# ML estimates for known or invented materials (not first-principles results)

crystal & space group & case & functional & surface energy [J/m2] \\
\hline
HfSc3Si8 & C2/m & (001) surface & ML-r2SCAN meta-GGA & 1.42 \\
Ga1 Mn1 Ni1 Ti1 & F$\bar{4}$3m & (100) face & ML-r2SCAN meta-GGA & 2.15 \\